Learned estimates of DFT results for materials that may not exist (not simulated directly):

## zinc silicon diphosphide (ZnSiP2) in #33
ML-r²SCAN results
incompressibility: 93 GPa

## Cu2AlBSe4 in #82
ML-r²SCAN results
incompressibility: 84 GPa

## KSbS3 in #4
ML-r²SCAN results
incompressibility: 15.3 GPa

## Li4HgBeH4 in #99
ML-r²SCAN results
incompressibility: 37.1 GPa

## TiGaAl2 in #139
ML-r²SCAN results
incompressibility: 116 GPa

## Sc5Pt in #12
ML-r²SCAN results
incompressibility: 70 GPa

## Zn7P10 in Fdd2
ML-r²SCAN+rVV10 results
incompressibility: 80 GPa

## Mg2SrH6 in #189
ML-r²SCAN results
incompressibility: 45.9 GPa